| Compound | Theory | Remark | Formation energy E_f [eV per atom] |
|---|---|---|---|
| amorphous Sb26As7Se67 | ML-r2SCAN+D3 | a learned potential made the glass | -0.09 |
| a-Ge₀.₃Se₀.₂₉Te₀.₂₂Si₀.₁₉ | ML-r2SCAN+D3 | a learned potential made the glass | -0.06 |
| a-Si₀.₄₂Ta₀.₃₃Y₀.₁₇Ti₀.₀₈O₂.₀₈ | ML-r2SCAN | a learned potential made the glass | -3.08 |
| amorphous aluminum silicon tantalum titanium oxynitride (Al₀.₄Si₀.₃₃Ta₀.₁₉Ti₀.₀₈O₁.₁₅₃N₀.₄₉₄) | ML-r2SCAN | a learned potential made the glass | -2.39 |
| amorphous gallium magnesium oxynitride (Ga₀.₉₂Mg₀.₀₈O₁.₀₉₈N₀.₂₄₁) | ML-r2SCAN | a learned potential made the glass | -1.98 |
| amorphous silicon scandium lanthanum oxynitride (Si₀.₅₃Sc₀.₂₆La₀.₂₁O₁.₀₇₄N₀.₄₆) | ML-r2SCAN | a learned potential made the glass | -2.70 |
| a-As₀.₄₁Te₀.₃₃Ga₀.₁₄Se₀.₁₂ | ML-r2SCAN+D3 | a learned potential made the glass | -0.06 |
| a-S₀.₆₄Se₀.₁₇As₀.₁₄Si₀.₀₅ | ML-r2SCAN+D3 | a learned potential made the glass | -0.05 |